Crystal; Method; Remark; Schottky barrier Φ_n [eV]
BeAu/SiGe(110); ML-r2SCAN with HSE06 band edges; this method failed a lab check; 0.82
TiAl2/InGaAs2(110); ML-r2SCAN with HSE06 band edges; this method failed a lab check; -0.21